## TiO2-ended BaTiO3(001) (cubic perovskite structure)–Ga(010) interface
ML-r2SCAN+rVV10 results
remark: this method failed a lab check
work of separation: 1.03 J/m²

## Ti-ended Ti5Si3(0001) (Mn5Si3 structure)–Rh(001) interface
ML-r2SCAN+rVV10 results
remark: this method failed a lab check
work of separation: 5.42 J/m²

## TiC(001) (rock salt structure)–Ir(111) interface
ML-r2SCAN+rVV10 results
remark: this method failed a lab check
work of separation: 3.60 J/m²

## HfSiO4(101) (zircon structure)–Na(110) interface
ML-r2SCAN+rVV10 results
remark: this method failed a lab check
work of separation: 1.07 J/m²

## Mo2C(110) (ζ-Fe2N structure)–Pt(001) interface
ML-r2SCAN+rVV10 results
remark: this method failed a lab check
work of separation: 4.77 J/m²

## TiN(001) (rock salt structure)–Nb(110) interface
ML-r2SCAN+rVV10 results
remark: this method failed a lab check
work of separation: 2.83 J/m²

## TaN-ended Ta2N(11−21) (ε-Fe2N structure)–Ir(111) interface
ML-r2SCAN+rVV10 results
remark: this method failed a lab check
work of separation: 5.25 J/m²

## CoO-ended PtCoO2(01−11) (delafossite structure)–Cd(0001) interface
ML-r2SCAN+rVV10 results
remark: this method failed a lab check
work of separation: 1.76 J/m²

## TaC(001) (rock salt structure)–Ni(111) interface
ML-r2SCAN+rVV10 results
remark: this method failed a lab check
work of separation: 3.42 J/m²

## Ta2O5(100) (B-type pentoxide structure)–K(110) interface
ML-r2SCAN+rVV10 results
remark: this method failed a lab check
work of separation: 0.80 J/m²

## YSi(111) (CrB structure)–Au(111) interface
ML-r2SCAN+rVV10 results
remark: this method failed a lab check
work of separation: 2.41 J/m²

## Mo-ended MoB2(0001) (rhombohedral MoB2 structure)–Cu3Au(111) interface
ML-r2SCAN+rVV10 results
remark: this method failed a lab check
work of separation: 3.90 J/m²

## Zr(0001) on MoO2(−101) (tugarinovite structure)
ML-r2SCAN+rVV10 results
remark: this method failed a lab check
work of separation: 4.00 J/m²

## LaAlO3(10−14) (rhombohedral perovskite structure)–Fe(110) interface
ML-r2SCAN+rVV10 results
remark: this method failed a lab check
work of separation: 1.74 J/m²

## LaB6(111) (calcium hexaboride structure)–W(110) interface
ML-r2SCAN+rVV10 results
remark: this method failed a lab check
work of separation: 3.27 J/m²

## TaN(001) (rock salt structure)–Pt(001) interface
ML-r2SCAN+rVV10 results
remark: this method failed a lab check
work of separation: 4.29 J/m²

## CoAl(110) on GaN(11−20) (wurtzite structure)
ML-r2SCAN+rVV10 results
remark: this method failed a lab check
work of separation: 2.13 J/m²

## PdCoO2(01−11) (delafossite structure)–CuAu(101) interface
ML-r2SCAN+rVV10 results
remark: this method failed a lab check
work of separation: 1.85 J/m²

## Ta2C(01−11) (anti-CdI2 structure)–Cd(0001) interface
ML-r2SCAN+rVV10 results
remark: this method failed a lab check
work of separation: 1.98 J/m²

## MoC(10−10) (tungsten carbide structure)–AgMg(110) interface
ML-r2SCAN+rVV10 results
remark: this method failed a lab check
work of separation: 2.68 J/m²

## CuZn(110) on PbO(001) (litharge structure)
ML-r2SCAN+rVV10 results
remark: this method failed a lab check
work of separation: 0.53 J/m²

## Ga2O3(100) (β-gallia structure)–Os(0001) interface
ML-r2SCAN+rVV10 results
remark: this method failed a lab check
work of separation: 1.09 J/m²

## HfGeO4(001) (scheelite structure)–TiN(001) interface
ML-r2SCAN+rVV10 results
remark: this method failed a lab check
work of separation: 1.15 J/m²

## OsB2(210) (ruthenium diboride structure)–Rh(001) interface
ML-r2SCAN+rVV10 results
remark: this method failed a lab check
work of separation: 4.38 J/m²